formula, functional, remark, work of separation [J m⁻²]
BaTe (100) (Fm-3m) covered by YGe (001) (Cmcm), ML-r²SCAN+rVV10, this method failed a lab check, 0.69
P63/mmc WS2(0001) on P63mc AlN(10-10), ML-r²SCAN+rVV10, this method failed a lab check, 0.46
K2Pt (111) (Fm-3m) covered by CaB2O4 (001) (Pbcn), ML-r²SCAN+rVV10, this method failed a lab check, 0.35
BiVO4 (11-1) (C2/c) covered by NbSi2 (10-10) (P6222), ML-r²SCAN+rVV10, this method failed a lab check, 1.81
CsPbF3 (100) (Pm-3m) covered by Mo2N (001) (I41/amd), ML-r²SCAN+rVV10, this method failed a lab check, 1.04
BaS3 (101) (P-421m) covered by SrF2 (111) (Fm-3m), ML-r²SCAN+rVV10, this method failed a lab check, 0.42
Ta4N5 (100) (I4/m) covered by TaN (11-20) (P-6m2), ML-r²SCAN+rVV10, this method failed a lab check, 3.74
Fm-3m NiSi2(111) on I-42d CuInS2(101), ML-r²SCAN+rVV10, this method failed a lab check, 1.10